Rough figures, taken from calculations and perturbed at random

approximate HSE06 gives In_i in the +3 charge state in SnO2 [P42/mnm] (rutile) an energy barrier for diffusion (excluding formation) (along [0 0 1]) of 0.58 eV.

approximate HSE06 gives a nearest-neighbor pair of tin in place of one germanium atom and boron on the germanium site in germanium a binding energy (positive if they attract) (between neutral defects) of -0.14 eV.

approximate HSE06 gives a complex of substitutional scandium on the silicon sublattice and an oxygen atom at an interstitial site in 4H-SiC a binding energy (positive if they attract) (Sc_Si(-1) + O_i(-2) → Sc_Si–O_i(-3)) of 0.12 eV.

approximate HSE06 gives Ga replacing an As atom beside a C atom occupying an As site in zinc-blende GaAs a binding energy for all-neutral constituents of 0.49 eV.